Estimates, from a fitted model

Table. ML-estimated volume per atom [Å³].
RbSe2HO6F2: 15.42
Ni2H12C4S7N2 (P21/c): 12.88
TcCs₂Cl₆: 29.8
LiC₄O₂N₃H₄: 9.93
Si₀.₃Ge₀.₇O₂: 12.87
B₀.₈Zn₀.₂N: 7.43
Ga₃Br₇: 32.2
TlAl₃O₅: 13.66
Zn₃PrAs₃: 21.6
Fe₂Mg₃O₆: 10.31
Mn₃Ni₀.₈Zn₀.₂N₀.₈₇: 11.78
TeRh₂: 16.92
AsPb2N2O3: 16.45
FeGd₃O₆: 13.84
Ni₁₂HoB₆: 10.04
Ba₇F₃LiO₁₂Si₃: 16.04